Estimated by a model fitted to DFT

We ran ML-predicted r²SCAN+rVV10 on a Nb3Se4(10-10) (P6_3/m)/YN(100) (Fm-3m) stack (remark: this method failed a lab check: work of separation) and found that its interface separation energy is 1.51 J/m2.

When the Os(0001)/Ti-terminated Ti3SiC2(0001) interface is calculated with ML-predicted r²SCAN+rVV10 (remark: this method has passed no lab check, and failed one on pairs that react), the work of interfacial separation per unit area is 5.7 J/m2.

When a HfSi(110) (Pnma)/NbAs(103) (I4_1md) stack is calculated with ML-predicted r²SCAN+rVV10, the interface separation energy is 2.31 J/m2.

When a TaB2(0001) (P6/mmm)/BaMg2Sb2(0001) (P-3m1) stack is calculated with ML-predicted r²SCAN+rVV10 (remark: this method failed a lab check: work of separation), the interface separation energy is 2.16 J/m2.

When Pm-3m YbHg(110) on Fm-3m Na2Te(110) is calculated with ML-predicted r²SCAN+rVV10 (remark: this method failed a lab check: work of separation), the interface separation energy is 1.01 J/m2.

When an Au(100) (Fm-3m)/BaTe2(100) (I4/mcm) stack is calculated with ML-predicted r²SCAN+rVV10 (remark: this method failed a lab check: work of separation), the interface separation energy is 1.24 J/m2.

When Pm-3m LiTl(100) on P63mc AlN(10-10) is calculated with ML-predicted r²SCAN+rVV10 (remark: this method failed a lab check: work of separation), the interface separation energy is 1.6 J/m2.

We ran ML-predicted r²SCAN+rVV10 on Pm-3m ErMg(111) on Fm-3m Li3Sb(111) (remark: this method failed a lab check: work of separation) and found that its interface separation energy is 1.26 J/m2.

We ran ML-predicted r²SCAN+rVV10 on Y(0001) on TiAl-ended Ti3AlC(111) (antiperovskite structure) (remark: this method has passed no lab check, and failed one on pairs that react) and found that its work of interfacial separation per unit area is 2.82 J/m2.

We ran ML-predicted r²SCAN+rVV10 on a SrTl(110) (Pm-3m)/Hf3AlN(021) (Cmcm) stack and found that its interface separation energy is 1.99 J/m2.

When a CoPt(101) (P4/mmm)/Hf2Si(001) (I4/mcm) stack is calculated with ML-predicted r²SCAN+rVV10, the interface separation energy is 4.53 J/m2.

We ran ML-predicted r²SCAN+rVV10 on a Rh(100) (Fm-3m)/TaB(111) (Cmcm) stack and found that its interface separation energy is 5.82 J/m2.